Machine-learning estimates, not calculations

* monoclinic HfO2, La on the Hf site paired with a K atom at an interstitial site: ML-estimated HSE06 energy released by the reaction La_Hf(-1) + K_i(-1) → La_Hf–K_i(-2) 0.14 eV